These calculated values have been blurred a little, so none is exact.

The approximate DFT-r2SCAN vacancy formation energy for Mo migration by the vacancy mechanism in Ru (P63/mmc, hcp, on Ru's site, paired with a vacancy of Ru) is 2.61 eV.
Here the vacancy formation energy for diffusion of Ag-site Zn via Ag vacancies in fcc elemental silver (Fm-3m) is given by approximate DFT-r2SCAN as about 0.6 eV.
Checked the approximate DFT-r2SCAN vacancy formation energy for diffusion of Al-site Pt via Al vacancies in fcc aluminum (Fm-3m) and got 0.85 eV.
Turning to diffusion of Mo-site Ni via Mo vacancies in bcc molybdenum (Im-3m), the approximate DFT-r2SCAN vacancy formation energy amounts to 3.42 eV.
Within the approximate DFT-r2SCAN approximation, the vacancy formation energy for diffusion of Mo-site Cr via Mo vacancies in bcc molybdenum (Im-3m) takes the value about 3.59 eV.
Property: vacancy formation energy; system: diffusion of W-site Ge via W vacancies in bcc tungsten (Im-3m); approximate DFT-r2SCAN value: 3.83 eV.
We consider Ge migration by the vacancy mechanism in Ir (Fm-3m, fcc, on Ir's site, paired with a vacancy of Ir), for which the approximate DFT-r2SCAN vacancy formation energy is 1.42 eV.
Turning to diffusion of Rh-site Pt via Rh vacancies in fcc metallic rhodium (Fm-3m), the approximate DFT-r2SCAN vacancy formation energy amounts to 1.3 eV.
